According to ML-r2SCAN0, PaGaSi3Hg2O12 in I4_1/amd, No. 141 has an optical dielectric constant of 3.27.
At the ML-HSE06 level, Sr2LiO2Cl in R-3m, No. 166 shows an optical dielectric constant of 2.99.
At the ML-r2SCAN level, Zn16Hg7PbS24 in Pm, No. 6 shows a r2SCAN electronic dielectric constant of 6.39.
At the ML-r2SCAN and HSE06 level, TlCuTeO5H in P2_1/m, No. 11 shows an optical dielectric constant of 4.02.
At the ML-HSE06 level, CaAcAgTe3 in P21/m shows an optical dielectric constant of 7.37.
At the ML-r2SCAN and HSE06 level, cesium hexafluorogermanate in Fm-3m, No. 225 shows an optical dielectric constant of 1.98.
At the ML-r2SCAN level, CoFeAs3Te in P2_1, No. 4 shows a r2SCAN electronic dielectric constant of 24.7.
At the ML-r2SCAN level, AuGaI4 in I-4 shows a r2SCAN electronic dielectric constant of 4.92.